Source of all values: a machine-learned model estimating the named method's output, not calculations or measurements. Some random noise has been added.

Estimated interfacial work of separation for an interface holding 5.2e14 H atoms per square centimetre between NiAl(110) and rock salt-type NbN(001) (remark: not checked against measurements) (ML-predicted r²SCAN): 0.6 J m-2.
This section concerns the complex formed when the Li interstitial joins a vacant site bordered by one In in substitutional positions in diamond cubic elemental silicon, whose sequential binding energy (energy with which the preformed neutral cluster holds one further neutral interstitial) in ML-predicted HSE is 1.1 eV.
The table lists the ML-predicted r²SCAN work of separation for the Rh(001)/fluorite-type CaF2(111) boundary decorated with 0.13 ML of Cl (remark: not checked against measurements) as about 0.2 J m-2.
For a system consisting of monolayer MoTe2 containing a single Cu adatom and an added Li atom on top of the layer as nearest neighbours, the ML-predicted HSE binding energy (neutral pair relative to its separate neutral parts, positive if bound) is 1.0 eV.
Within the ML-predicted r²SCAN approximation, the dopant segregation energy (best interface site relative to the semiconductor interior, negative if the interface is preferred) for the Ti_i defect at the junction of V3Si and SiGe(110) (remark: an idealized interface) takes the value about -2.3 eV.
Modelling a vanadium dopant on a Ge site neighboring a W dopant on a Si site in zincblende Si₀.₅Ge₀.₅ (long-range-ordered alloy) with ML-predicted HSE, one finds that the E_bind (neutral pair from neutral constituents, positive means attraction) is about 2.16 eV.
The binding energy for neutral defects (positive means attraction) obtained with ML-predicted HSE for a Te$_{Si}$-Cl$_{i}$ pair in Si-I is 0.2 eV.
Going by ML-predicted r²SCAN, the work of separation (relaxed, with the impurity staying on whichever surface gives the lower energy) for an interface holding 5.7e14 atoms/cm² of N between Co(0001) and Ga2O3(100) (β-gallia type) (remark: not checked against measurements) should be 0.3 J m-2.
Using ML-predicted HSE, we find that the E_b for neutral defects (isolated defects minus complex) for a vacancy of S next to interstitial Zn in zinc-blende ZnS (F-43m) is 3.0 eV.
With ML-predicted HSE, the Eb for neutral defects (positive if bound) for Li on Si's site next to interstitial vanadium in 4H-SiC (P63mc) is 5.67 eV.
The table lists the ML-predicted HSE binding energy (positive if they attract) (between neutral defects) for Zr on Si's site next to interstitial Mn in zinc-blende SiGe (F-43m, an ordered alloy) as 0.9 eV.
In the case of a pair made of a Ta dopant on a Si site and the Ag interstitial in beta-silicon nitride, the binding energy (positive if they attract) (between neutral defects) from ML-predicted HSE is 0.9 eV.
For the interface segregation energy of C at a site normally held by Si placed at the TaC (rock salt)-on-SiGe(110) interface (remark: an idealized interface), ML-predicted r²SCAN yields -2.4 eV.
Note on interstitial Ag at the interface that Si(001) forms with Hf5Ga3 (relaxed from COD 1523286) (remark: an idealized interface): segregation energy (minimum dopant energy over interface sites minus its energy within the semiconductor) with ML-predicted r²SCAN is -2.93 eV.
